Estimates for ideal, clean interfaces

ML-r2SCAN+rVV10 gives Pnma ZrPtGe(100) on Pm-3m KMgH3(100) (remark: this method failed a lab check: work of separation) a work of separation per unit area of 0.9 J/m2.
ML-r2SCAN+rVV10 predicts that the cubic Co2MnSi(110)/orthorhombic Cr3C2(100) interface has a work of separation per unit area of 4.3 J/m2.
ML-r2SCAN+rVV10 gives the bct In(001)/D88 Ti5Si3(10-10) interface a work of separation per unit area of 2.6 J/m2.
ML-r2SCAN+rVV10 gives R-3m B(11-20) on Pna21 CdP2(100) a work of separation per unit area of 1.4 J/m2.
ML-r2SCAN+rVV10 gives the body-centered cubic V(110)/trigonal BaMg2Bi2(10-11) interface (remark: this method failed a lab check: work of separation) a work of separation per unit area of 1.6 J/m2.
ML-r2SCAN+rVV10 predicts that Fm-3m TiN(100) on P4/nmm CuMnAs(001) has a work of separation per unit area of 2 J/m2.
ML-r2SCAN+rVV10 predicts that Ta(110) on GaN(11−20) (remark: this method failed its lab check) has an interface separation energy of 3.2 J/m2.
ML-r2SCAN+rVV10 gives the cubic GaP(110)/cubic C(100) interface a work of separation per unit area of 3.6 J/m2.
ML-r2SCAN+rVV10 gives the hcp Er(0001)/rhombohedral Bi2Te2S(0001) interface (remark: this method failed a lab check: work of separation) a work of separation per unit area of 2 J/m2.
ML-r2SCAN+rVV10 predicts that Pm-3m TmAu(100) on I41/a CaMoO4(112) (remark: this method failed a lab check: work of separation) has a work of separation per unit area of 2 J/m2.
ML-r2SCAN+rVV10 predicts that the face-centered cubic Pd(111)/cubic BP(111)B interface (remark: this method failed a lab check: work of separation) has a work of separation per unit area of 3.3 J/m2.
ML-r2SCAN+rVV10 predicts that the rhombohedral LaCuO2(11-20)/tetragonal ScPO4(110) interface has a work of separation per unit area of 0.7 J/m2.
ML-r2SCAN+rVV10 gives the cubic AcH2(110)/tetragonal BaTiO3(210) interface (remark: this method failed a lab check: work of separation) a work of separation per unit area of 1.6 J/m2.
ML-r2SCAN+rVV10 predicts that the trigonal ZrTe2(0001)/rhombohedral SrNiF6(11-20) interface (remark: this method failed a lab check: work of separation) has a work of separation per unit area of 0.5 J/m2.
ML-r2SCAN+rVV10 predicts that the half-Heusler TaRuSb(100)/cubic antiperovskite Na3OCl(100) interface has a work of separation per unit area of 1.7 J/m2.
ML-r2SCAN+rVV10 predicts that the hexagonal WSe2(0001)/orthorhombic CsS(101) interface has a work of separation per unit area of 0.2 J/m2.
ML-r2SCAN+rVV10 predicts that the cubic MgAu(110)/tetragonal Ti5Si4(001) interface has a work of separation per unit area of 2.3 J/m2.
ML-r2SCAN+rVV10 gives the A15 W(100)/D8m W5Si3(100) interface a work of separation per unit area of 4.3 J/m2.
ML-r2SCAN+rVV10 gives Fm-3m Pd(111) on P212121 Ag2GeO3(001) (remark: this method failed a lab check: work of separation) a work of separation per unit area of 2 J/m2.
ML-r2SCAN+rVV10 gives I4/mmm In(101) on I4/mmm RbAgO(101) (remark: this method failed a lab check: work of separation) a work of separation per unit area of 0.5 J/m2.
ML-r2SCAN+rVV10 predicts that Al3Sc(111) on V-ended V2AlC(0001) (211 MAX structure) (remark: this method has passed no lab check, and failed one on pairs that react) has an interface separation energy of 3.9 J/m2.
ML-r2SCAN+rVV10 gives the rhombohedral Sb2Te3(0001)/NaCl-type NdN(100) interface a work of separation per unit area of 0.7 J/m2.
ML-r2SCAN+rVV10 gives the hexagonal La10Si8O3(10-10)/α-GaF3(01-12) interface (remark: this method failed a lab check: work of separation) a work of separation per unit area of 1.7 J/m2.
ML-r2SCAN+rVV10 gives the cubic YPd3(110)/cubic ZrO2(110) interface (remark: this method failed a lab check: work of separation) a work of separation per unit area of 1.6 J/m2.